{"formula": "(Ho,Sc)Ox-inserted amorphous SiO2/HfO2 (inserted cations: 50% Ho, 50% Sc)", "xc": "ML-DFT (r2SCAN)", "remark": "a learned potential made the glass; this method failed a lab check; the HfO2 is largely crystalline", "ΔVth [V]": -0.247}
{"formula": "RuSb on InAlAs2(110)", "xc": "ML-DFT (r2SCAN)", "γ_int [J/m2]": 0.67}
{"formula": "SrPtCu2", "sg": "Immm, #71", "case": "(112) slab", "xc": "ML-DFT (r2SCAN)", "surface energy γ [J/m2]": 0.97}
{"formula": "In0.3125Al0.6875As0.875Sb0.125/aluminum antimonide interface, coherently strained to (001)-oriented InP", "xc": "ML-HSE06 with spin–orbit coupling", "remark": "this method failed a lab check", "valence band offset (first layer relative to the second layer) [eV]": -0.63}
{"formula": "YbO(OH)", "sg": "P21/m", "case": "(10-1) surface, from the bulk band edges", "xc": "ML-hybrid DFT (HSE06)", "ionization potential [eV]": 6.40}
{"formula": "Sc3Ga5Al6", "sg": "Pmmn, #59", "xc": "ML-DFT (r2SCAN)", "heat of formation [eV/atom]": -0.40}
{"formula": "cubic cadmium sulfide (100)/cubic cesium auride (100) interface", "xc": "ML-r²SCAN+rVV10 with HSE06 band edges", "valence band offset (film relative to the substrate) [eV]": -1.12}
{"formula": "Mg3Ag4In", "sg": "P4/mmm, #123", "xc": "ML-DFT (r2SCAN)", "shear modulus G [GPa]": 29.3}
{"formula": "BeSiAsP", "sg": "Cc, #9", "case": "Ge on the P site (Ge_P)", "xc": "an ML model of the study of a defect (r²SCAN, against HSE06's band edges)", "remark": "further charges may be stable", "defect formation energy for a midgap Fermi level, minimized over the allowed atomic chemical potentials [eV]": 1.09}
{"formula": "Lu4Hf3Se12", "sg": "C2/m, #12", "case": "temperature: 300", "xc": "ML-DFT (r2SCAN)", "directionally averaged lattice thermal conductivity κl at 300 K for a monoisotopic composition (Peierls–Boltzmann equation, r2SCAN) [W/(m·K)]": 3.01}
{"formula": "KP2Sb2", "sg": "I4/mmm, #139", "xc": "ML-r²SCAN+rVV10", "bulk modulus [GPa]": 29.2}
{"formula": "SiY5Te6", "sg": "C2/m, #12", "xc": "ML-r²SCAN+rVV10", "shear modulus G [GPa]": 30.0}
{"formula": "ScZr2TiN4", "sg": "P2/m", "case": "(111) surface", "xc": "ML-DFT (r2SCAN)", "vacuum work function [eV]": 2.17}
{"formula": "Zr3Pd", "sg": "Cmcm, #63", "xc": "ML-DFT (r2SCAN)", "shear modulus G [GPa]": 30.3}
{"formula": "La0.5Y0.5Al0.5In0.5O3/BaHf0.5Ti0.5O3 interface, coherently strained to (001)-oriented NdGaO3", "xc": "an ML model of a dielectric-dependent hybrid with spin–orbit coupling", "remark": "this method failed a lab check", "valence band offset (first layer relative to the second layer) [eV]": -0.12}
{"formula": "Ti6CoSb2", "sg": "I-43d", "xc": "ML-DFT (r2SCAN)", "free-carrier plasma frequency [eV]": 1.84}